Estimates, from a fitted model

# ML-estimated thermal expansion coefficient α [10⁻⁶/K]; ML-estimated bulk modulus [gigapascals]; ML-estimated Debye temperature [K]; ML-estimated melting point T_m [K]
As8S7.857Te0.243: 30, 12, 172, 600
CsRb4IO6: 29, 36, 204, 1000
Fe2N0.636C0.1938Mg0.0102: 16, 180, 442, 1300
Dy3V4Ge4: 11, 110, 332, 2000
SrZnMg2O4: 12, 120, 522, 1900
chromic arsenite (CrAsO3): 12, 80, 445, 1300
iodine(III) fluoride (IF3): 35, 13, 174, 350
Hf0.14Ta0.86: 6.5, 180, 241, 2900